Please note that all values here are machine-learned estimates of the indicated method's results, not actual calculations or measurements. Some random noise has been added.

For the Au(111)-on-ReO₃(110) (rhenium trioxide structure) interface carrying 1.0e15 atoms/cm² of H (remark: this method has passed no lab check, and failed one on pairs that react), estimated r²SCAN+rVV10 gives the relaxed adhesion energy (work per area to split the interface, minimized over which surface keeps the impurity) as 0.3 J m⁻².
With the estimated r²SCAN functional, the work of separation for a film of Ir(111) on Ni₂B(101) (CuAl2 structure) with 2.1 Al atoms per square nanometre at the interface (remark: not checked against measurements) works out to about 3.3 J m⁻².
Entry for the Cu₃Au(111)/IrO₂(101) (rutile structure) boundary decorated with 3.1 H atoms per square nanometre (remark: this method has passed no lab check, and failed one on pairs that react): estimated r²SCAN+rVV10 work of separation after relaxation = about 2.1 J m⁻².
Note on Ag(111) on WB(112) (α-MoB structure) with 1.2e15 F atoms per square centimetre where the two meet (remark: not checked against measurements): work of separation (relaxed, with the impurity staying on whichever surface gives the lower energy) with estimated r²SCAN is 0.4 J m⁻².
At the estimated r²SCAN+rVV10 level, the work of adhesion (energy per area to part the interface into relaxed surfaces, leaving the impurity where the energy is lower) for an interface holding an amount of Zr equivalent to 3/4 ML between Al(001) and MoSi₂(001) (molybdenum disilicide structure) (remark: this method has passed no lab check, and failed one on pairs that react) is 4.1 J m⁻².
For Ti-ended Ti₅Si₃(101̄1) (Mn5Si3 structure) covered first with 10.7 Si atoms per square nanometre and then with Pb(111) (remark: not checked against measurements), the relaxed adhesion energy (work per area to split the interface, minimized over which surface keeps the impurity) at the estimated r²SCAN level of theory is 1.0 J m⁻².
